A fitted model's guesses for known or invented materials

| crystal | space group | theory | universal anisotropy |
|---|---|---|---|
| Hf5H13ClN2O2 | P2_1 | ML-r²SCAN+rVV10 | 0.61 |
| Zn8Ag6PtRh | P31m | ML-DFT-r2SCAN | 1.98 |
| Er6Ga16Te3Rh3 | R-3m | ML-DFT-r2SCAN | 0.143 |
| Cs2PdBr4 | P4/mmm | ML-r²SCAN+rVV10 | 0.69 |
| C6H8N4 | P-1 | ML-r²SCAN+rVV10 | 4.9 |
| Ba5Ti3As6P | P321 | ML-r²SCAN+rVV10 | 0.37 |
| Ca4Ta3O10 | I4/mmm | ML-DFT-r2SCAN | 1.60 |
| Ba3LaGaAs2P2 | P-1 | ML-r²SCAN+rVV10 | 0.82 |
| C6H4Br2CuO2S | P2_1/m | ML-r²SCAN+rVV10 | 3.5 |
| Y2Ni2Zn | Immm | ML-DFT-r2SCAN | 0.57 |
| Zr9B4Pt3C3 | P-6 | ML-DFT-r2SCAN | 0.158 |
| Ba2NiPtAl4 | Amm2 | ML-DFT-r2SCAN | 0.79 |
| Hf2Al5Zn6Cd | C222 | ML-DFT-r2SCAN | 0.162 |
| MnFe2S4 | P2_1 | ML-r²SCAN+rVV10 | 0.77 |
| Zr6ZnCrTc5Au7 | P-3m1 | ML-DFT-r2SCAN | 0.41 |
| Sc2Ag4Ga3Pd | P-4m2 | ML-DFT-r2SCAN | 1.43 |